Li$_{4}$Mg$_{5}$Pd in P4/mmm, tetragonal was studied in ML-r²SCAN, where its abs. cross section per particle volume (small sphere in water, 700–1350 nm) equals 2.54 μm²/μm³. Al6Zn5Au3O3 in I4mm was studied in ML-r²SCAN, where its abs. cross section per particle volume (small sphere in water, 700–1350 nm) equals 4.73 μm²/μm³. Within ML-r²SCAN, NdNiGe2 in Cmcm is found to have an abs. cross section per particle volume (small sphere in water, 700–1350 nm) of 6.79 μm²/μm³. Within ML-r²SCAN, IrRuGaSi in Pmmm is found to have an abs. cross section per particle volume (small sphere in water, 700–1350 nm) of 7.04 μm²/μm³. Co$_{2}$MgTi in Fm$\bar{3}$m, cubic was studied in ML-r²SCAN, where its abs. cross section per particle volume (small sphere in water, 700–1350 nm) equals 4.82 μm²/μm³. Within ML-r²SCAN, Ag$_{2}$Ga$_{2}$Sr in P4/nmm, tetragonal is found to have an abs. cross section per particle volume (small sphere in water, 700–1350 nm) of 3.70 μm²/μm³. Within ML-r²SCAN, LaPd$_{6}$S$_{8}$Th in Pm$\bar{3}$, cubic is found to have an abs. cross section per particle volume (small sphere in water, 700–1350 nm) of 4.69 μm²/μm³. Within ML-r²SCAN, MgTaNi2 in P4/mmm is found to have an abs. cross section per particle volume (small sphere in water, 700–1350 nm) of 5.40 μm²/μm³. Within ML-r²SCAN, AgAu$_{2}$CrSc$_{4}$ in R$\bar{3}$m, rhombohedral is found to have an abs. cross section per particle volume (small sphere in water, 700–1350 nm) of 8.9 μm²/μm³. Al$_{21}$La$_{6}$Mn$_{3}$Sc$_{5}$ in P4/nmm, tetragonal was studied in ML-r²SCAN, where its abs. cross section per particle volume (small sphere in water, 700–1350 nm) equals 4.36 μm²/μm³. Within ML-r²SCAN, Ni$_{10}$Si$_{2}$Tm in P4/nmm, tetragonal is found to have an abs. cross section per particle volume (small sphere in water, 700–1350 nm) of 4.00 μm²/μm³. TaNiSb2Se2S in Cmcm was studied in ML-r²SCAN, where its abs. cross section per particle volume (small sphere in water, 700–1350 nm) equals 5.15 μm²/μm³. Be$_{2}$C$_{4}$Cu$_{2}$Ir$_{2}$La$_{4}$V in P4/mmm, tetragonal was studied in ML-r²SCAN, where its abs. cross section per particle volume (small sphere in water, 700–1350 nm) equals 6.21 μm²/μm³. Within ML-r²SCAN, GeTaTi$_{14}$ in P4/mmm, tetragonal is found to have an abs. cross section per particle volume (small sphere in water, 700–1350 nm) of 4.71 μm²/μm³. C$_{3}$ReW$_{2}$ in P$\bar{6}$m2, hexagonal was studied in ML-r²SCAN, where its abs. cross section per particle volume (small sphere in water, 700–1350 nm) equals 4.88 μm²/μm³. Within ML-r²SCAN, Ti6NiZn2 in P-62m is found to have an abs. cross section per particle volume (small sphere in water, 700–1350 nm) of 4.68 μm²/μm³.